Surrogate-model predictions

orthorhombic scandium(III) molybdate, gallium incorporated on the scandium sublattice; ML-r²SCAN with HSE06 band edges (remark: further charges may be stable); (+/0) CTL above the VBM: 0.9 eV
a-W0.87Ga0.13O2.8; ML-r²SCAN+rVV10 (remark: a learned potential made the glass); Young modulus: 37 GPa
Y2Sc2P3Se (#218); ML-HSEsol; estimated E_gap: 0.0 eV
a-Si0.17Te0.83; ML-r²SCAN+D3 (remark: a learned potential made the glass); energy of formation: 0.1 eV atom⁻¹
ZnSe (110) [F-43m] on top of PaAs (100) [Fm-3m]; ML-r²SCAN+rVV10 (remark: this method failed a lab check); ideal work of separation (W_sep): 0.9 J m-2
Ac2O2(O2) (#12), (20-1) face; ML-r²SCAN+rVV10; ionization potential (IP): 5.0 eV
rubidium lithium silver phosphide RbLiAgP (#31), (100) face; ML-r2SCAN meta-GGA; ionization potential (IP): 2.2 eV
InAlP2 (001) with a CuAl overlayer; ML-r2SCAN meta-GGA; interfacial energy σ: 0.9 J m-2
ZnSe–AlxGa1−xAs (x = 0.0625) heterointerface, strained to Al0.1875Ga0.8125As (001); ML-HSE06 + SOC (remark: this method failed a lab check); conduction-band offset (Al0.0625Ga0.9375As minus ZnSe): -0.1 eV
In0.8125Ga0.1875As0.875Sb0.125–InAs heterointerface, strained to In0.25Al0.75Sb (001); ML-HSE06 + SOC (remark: this method failed a lab check); valence-band offset (In0.8125Ga0.1875As0.875Sb0.125 minus InAs): 0.1 eV
SrSnO3–Ba0.5Pb0.5Hf0.75Ti0.25O3 heterointerface, strained to GdScO3 (001); an ML model of a dielectric-dependent hybrid + SOC (remark: this method failed a lab check); conduction-band offset (Ba0.5Pb0.5Hf0.75Ti0.25O3 minus SrSnO3): 0.4 eV
CuRh2 (Pa-3); ML-r2SCAN meta-GGA; direction-averaged coefficient of linear thermal expansion (CLTE) at room temperature: 11 ppm/K
Mg (0001)/BaO-terminated BaSnO3 (001) (cubic perovskite type); ML-r²SCAN+rVV10 (remark: this method failed a lab check); separation work: 0.7 J m-2
a-Ta0.51Pb0.38Ge0.11O1.88; ML-r²SCAN+rVV10 (remark: a learned potential made the glass); formation energy E_f: -2.5 eV atom⁻¹
LaInO3–LaLuO3 heterointerface, strained to Ca0.5Pb0.5ZrO3 (001); an ML model of a dielectric-dependent hybrid + SOC (remark: this method failed a lab check); valence-band offset (LaInO3 minus LaLuO3): -0.2 eV
barium yttrium hafnium sulfide BaY2Hf4S12 (#63); ML-DD-RSH-CAM with spin-orbit coupling; estimated E_gap: 2.6 eV
KBr (Pm-3m), (111) surface, from the bulk band edges; ML-HSE06 hybrid DFT; ionization potential (IP): 6.3 eV
CdSe (0001) with a HfGe2 overlayer; ML-r2SCAN meta-GGA; interfacial energy σ: -0.5 J m-2
H8GeO6 (P63cm); ML-r2SCAN meta-GGA (remark: without LO-TO splitting); highest Γ-point phonon frequency: 3627 1/cm
monolayer GaS supported on Bi (0001); ML-r²SCAN+rVV10; work of adhesion W_adh for rigid separation: 0.2 J m-2
hafnium titanium oxide Hf2TiO6 (#14), (10-1) face; ML-r2SCAN meta-GGA; ionization potential (IP): 6.9 eV
Pr2Ni2Pt intermetallic (#12); ML-r2SCAN meta-GGA; plasma frequency: 3.0 eV
Li5NpO6 (C2/m); ML-r2SCAN meta-GGA; valence-band hole effective mass: 2.6 m_0
indium monophosphide (#186), indium on the phosphorus site, under the most favorable growth conditions for the defect; ML-r²SCAN with HSE06 band edges (remark: further charges may be stable); defect formation energy E^f for a mid-gap Fermi level: 2.2 eV